monoclinic V4Pd5Pt10Au5 in C2/m by ML-DFT (r2SCAN) => ΔE_f -0.30 eV/atom
Li3Tc2O8F in I213 by ML-r2SCAN+rVV10 => ΔE_f -2.01 eV/atom
hexagonal NiAuS2 in P6_3/mmc by ML-DFT (r2SCAN) => ΔE_f -0.32 eV/atom
monoclinic Cr2ZrO8 in C2/c by ML-r2SCAN+rVV10 => ΔE_f -2.29 eV/atom